* Sc₄Sn₇Ge₆ in Im3̄m: ML-DFT (r2SCAN) plasma energy 3.83 eV
* CaLaMnSnO6 in P1, neutral Mn vacancy, Mn-rich: ML-r²SCAN+U ΔEf 5.21 eV